Estimates, from a fitted model

Columns: ML-estimated c lattice parameter [ångströms]; ML-estimated melting point [kelvin]
Cu3Pd5 (space group P4/mmm, tetragonal) is 7.6 1446
Cs0.7K0.3LiSe (space group P4/nmm, tetragonal) is 9.0 1087
GdGaSn (space group P-62m) is 6.6 1388
LiSr4Sb3O (space group I4/mcm, tetragonal) is 13.5 1542
Ca0.34Sr0.66Pt3P (space group I4_1md, tetragonal) is 6.1 1660
MnRh1.86Ni0.14Si2 (space group I4/mmm) is 6.9 1670
CeSeF (space group P4/nmm) is 7.8 1974
ErMg2Ga5 (space group I4/mmm, tetragonal) is 8.9 1089
K3Rh2Cl9 (space group P6_3/m, hexagonal) is 7.1 722
Sr5Er8Co4O21 (space group I4/m) is 6.7 2112
Fe0.6Mg0.38Mn0.02Al0.02C0.98O3 (space group R-3c) is 17.5 1226
V0.83Cr0.17B2 (space group P6/mmm, hexagonal) is 3.87 2787
TiCu2Al2 (space group I4/mmm, tetragonal) is 11.3 1371
Sr3B4O9 (space group R3, rhombohedral) is 16.0 1552
CsNbAg2S4 (space group I-42m, tetragonal) is 10.5 1090
TiSiOs (space group P-62m, hexagonal) is 3.37 2326